Machine-learning estimates for materials that may not exist (not simulated directly)

According to ML-r²SCAN+rVV10 on a learned potential's paths, Ge vacancy diffusion in GeTe [Pnma] (ion charge: 2, path: the easiest) has an E$_{mig}$ of 0.9 eV. At the ML-HSE level, the (010) surface of H10C18NO4F7 [P-1] (from the bulk band edges) shows an IP of 6.4 eV.